Surrogate-model predictions

Compound  Method  Remark  Work of separation [J/m²]
Cu(111) on a TiO2-terminated cubic perovskite-structured BaTiO$_{3}$(001) substrate  surrogate r2SCAN+rVV10  this method failed a lab check: a work of adhesion's change between two substrates  1.17
ThN(100) (Fm$\bar{3}$m) on ZrIr$_{3}$(100) (Pm$\bar{3}$m)  surrogate r2SCAN+rVV10  -  4.04
F-43m SiC(110) on P-43m Cu3TaTe4(110)  surrogate r2SCAN+rVV10  -  1.02
CaAg(010) (Cmcm) on Ag$_{2}$BaGeS$_{4}$(110) (I$\bar{4}$2m)  surrogate r2SCAN+rVV10  this method failed a lab check: work of separation  1.54
Zn(0001) on a cubic perovskite-structured KMgF$_{3}$(110) substrate  surrogate r2SCAN+rVV10  this method failed a lab check: a work of adhesion's change between two substrates  0.36
RuAl(110) (Pm$\bar{3}$m) on Y$_{2}$C(10$\bar{1}$4) (R$\bar{3}$m)  surrogate r2SCAN+rVV10  -  2.82
Pm-3m Sc3InN(100) on P4/mbm YB4(001)  surrogate r2SCAN+rVV10  -  4.13
LaS(100) (Fm$\bar{3}$m) on YNi$_{2}$(111) (Fd$\bar{3}$m)  surrogate r2SCAN+rVV10  -  1.87